Machine-learning estimates, not calculations

{"formula": "Ti2AlN(0001) deposited on NbSe2(0001)", "xc": "surrogate r2SCAN+rVV10", "work of separation [J/m²]": 3.1}
{"formula": "Ni3Si(100) deposited on NdMg2(110)", "xc": "surrogate r2SCAN+rVV10", "work of separation [J/m²]": 3.4}
{"formula": "Al(110) deposited on Ti(10-10)", "xc": "surrogate r2SCAN+rVV10", "work of separation [J/m²]": 3.5}
{"formula": "Ti3SiC2(0001) deposited on Pt3Ge(211)", "xc": "surrogate r2SCAN+rVV10", "work of separation [J/m²]": 5.2}
{"formula": "Ru(10-10) deposited on NbB2(10-11)", "xc": "surrogate r2SCAN+rVV10", "work of separation [J/m²]": 4.9}
{"formula": "P4/nmm LaCuOS(001) on Pnnm OsSb2(010)", "xc": "surrogate r2SCAN+rVV10", "work of separation [J/m²]": 1.1}
{"formula": "ZrB12(110) deposited on Cs2ZrCl6(110)", "xc": "surrogate r2SCAN+rVV10", "remark": "this method failed a lab check: work of separation", "work of separation [J/m²]": 0.5}
{"formula": "Ho(10-10) deposited on Co2Si(101)", "xc": "surrogate r2SCAN+rVV10", "work of separation [J/m²]": 4}
{"formula": "Fm-3m PtSn2(111) on Pm-3m BaNbO3(100)", "xc": "surrogate r2SCAN+rVV10", "work of separation [J/m²]": 1.2}
{"formula": "CaTi2O4(001) deposited on Th(100)", "xc": "surrogate r2SCAN+rVV10", "work of separation [J/m²]": 1.7}
{"formula": "Ti2AlN(10-10) deposited on α-W(100)", "xc": "surrogate r2SCAN+rVV10", "work of separation [J/m²]": 2.8}
{"formula": "NdMg2(111) deposited on Mo3Te4(10-11)", "xc": "surrogate r2SCAN+rVV10", "work of separation [J/m²]": 2}